ML estimates for materials that may not exist (not simulated directly):

Calculations on HfSe24U4Zr7 in P-31m, #162 with ML-r2SCAN+rVV10 yield a mh* of 3.19 m_0. Calculations on AgMg(110) on a β-gallia-type Ga2O3(100) substrate with ML-r2SCAN+rVV10 with HSE06 band edges yield a Schottky barrier to the conduction band of 0.12 eV. Calculations on amorphous As0.18Sb0.17Te0.55Se0.1 with ML-r2SCAN+D3 (remark: a learned potential made the glass) yield an estimated bandgap energy with band tails omitted of 1.00 eV. Calculations on the (011) AgLaPt2 surface in Cmcm, #63 with ML-r2SCAN yield a vacuum work function of 3.77 eV. With an ML model of a dielectric-dependent hybrid+SOC, we obtain for the junction between β-In0.25Ga1.75O3 and β-AlIn0.5Ga0.5O3 on β-Al0.5Ga1.5O3(010) (remark: this method failed a lab check) a valence band step from β-AlIn0.5Ga0.5O3 to β-In0.25Ga1.75O3 of 0.00 eV. Calculations on P-4m2 InGaAs2(112) [zincblende (110)] covered by P4/mbm Ta3B2(100) with ML-r2SCAN+rVV10 (remark: this method failed a lab check) yield a work of separation per unit area of 2.83 J m-2. Calculations on amorphous SiHfOxNy (Si:Hf = 66:34, O:N = 50:50) with ML-r2SCAN with HSE06's shift (remark: a learned potential made the glass; this method failed a lab check) yield an estimated optical band gap (Tauc) of 4.06 eV. Calculations on tellurium-site fluorine in ordered GeTe0.5Se0.5 in R3m, #160 with ML-HSE06 (remark: further charges may be stable) yield a charge-state transition level (0/-1) referenced to the VBM of 0.00 eV. Calculations on NaLa4NiO8 in Cmmm with ML-r2SCAN yield a formation energy per atom of -3.04 eV atom⁻¹. Calculations on the junction between Si0.09375Ge0.90625 and GaP0.75Sb0.25 on Si0.9375Sn0.0625(001) with ML-HSE06+SOC (remark: this method failed a lab check) yield a valence band step from GaP0.75Sb0.25 to Si0.09375Ge0.90625 of 0.42 eV. With an ML model of a dielectric-dependent hybrid+SOC, we obtain for the junction between KTaO3 and K0.5Ag0.5Nb0.75Sb0.25O3 on SrHf0.25Ti0.75O3(001) (remark: this method failed a lab check) a valence band step from K0.5Ag0.5Nb0.75Sb0.25O3 to KTaO3 of -0.34 eV. With ML-r2SCAN+rVV10 with HSE06 band edges, we obtain for a vacant gallium site in CdGaSSb in R3m, #160 (in the growth that favours it most) (remark: further charges may be stable) a formation energy with the Fermi level at midgap of 2.15 eV. With ML-r2SCAN+rVV10, we obtain for a neutral Se vacancy in K2Mo3Se18 in C2 (Se-rich) a defect formation energy of 0.78 eV. Calculations on Be3Mg3N8W2 in I41/amd, #141 with ML-HSE06 yield an estimated band gap Eg of 2.80 eV. With ML-r2SCAN+rVV10 with HSE06 band edges, we obtain for P63/mmc ZrNi3(10-10)/I4/mmm Ba4Sb2O(001) (remark: this method failed a lab check) a Schottky barrier to the conduction band of 0.21 eV. Calculations on P31c Si3N4(10-10) on a P-1 Nb2Se9(001) substrate with ML-r2SCAN+rVV10 with HSE06 band edges yield a valence band step from Nb2Se9 to Si3N4 of -1.09 eV. Calculations on the (110) Ca3NPt surface in Pm-3m, #221 with ML-r2SCAN+rVV10 yield a vacuum work function of 2.54 eV. Calculations on La3Bi2 in Cmcm with ML-r2SCAN yield a formation energy per atom of -1.04 eV atom⁻¹. Calculations on CrHf2S4 in P-1, #2 with ML-r2SCAN+rVV10 (remark: without LO-TO splitting) yield a highest Γ-point phonon frequency of 361 cm⁻¹. With ML-r2SCAN+rVV10 with HSE06 band edges, we obtain for R32 Ni3S2(10-11) on P21/c Ba3As14(010) (remark: this method failed a lab check) a Schottky barrier to the conduction band of 0.81 eV. Calculations on the (151) GaSiTi surface in Cmcm, #63 with ML-RPBE yield an adsorption energy of CO calculated with the RPBE functional of -1.39 eV. Calculations on an YIn/Si(111) Schottky junction with ML-r2SCAN yield an interface energy E_int of 0.07 J m-2. With ML-r2SCAN with HSE06 band edges, we obtain for a fluorine interstitial in AlCa3F9 in Pnma, #62 (remark: further charges may be stable) a charge-state transition level (+1/0) referenced to the VBM of 0.82 eV. Calculations on I-4 Ni3P(110)/F-43m LiZnN(110) with ML-r2SCAN+rVV10 with HSE06 band edges (remark: this method failed a lab check) yield a Schottky barrier to the conduction band of 0.67 eV.